* Be4SSe4Zn (space group Pca21, no. 29), missing zinc atom: ML-DFT-HSE06 (remark: further charges may be stable) trap level Et − Ev (0/-1) 0.7 eV
* La2Ti2O7 (space group C2/m), Zr on La's site: ML-r²SCAN with HSE06 band edges (remark: further charges may be stable) trap level Et − Ev (0/-1) 5.2 eV